Machine-learning estimates, not calculations

| formula | functional | remark | work per unit area to separate the interface into two free surfaces [J/m2] |
|---|---|---|---|
| 1T-PtTe2(0001) on top of tetragonal Pr2O2Te(101) | ML-r²SCAN+rVV10 | this method failed a lab check: work of separation | 0.5 |
| tetragonal Pt2Si(101) on top of monoclinic TiS3(001) | ML-r²SCAN+rVV10 | this method failed a lab check: work of separation | 0.98 |